Estimated by a model fitted to DFT

crystal	symmetry	case	functional	result
HfO2	Pca21	C on O's site next to Mn on Hf's site	ML-estimated HSE06	complex binding energy (C_O^•••• + Mn_Hf^× → (C_O–Mn_Hf)^••••, positive if bound) 3.26 eV
4H-carborundum	P6_3mc	Ga-for-C substitution complexed with a Ti-for-C substitution	estimated HSE06	complex binding energy (Ga_C′ + Ti_C^× → (Ga_C–Ti_C)′, positive if bound) 0.09 eV